Output of a DFT surrogate (not simulated directly):

Li2Ge2O5 (Imm2) was studied in ML-r²SCAN, quasi-harmonic to first order, where its average linear CTE at 300 K (r2SCAN) equals 8.4 ×10⁻⁶ K⁻¹.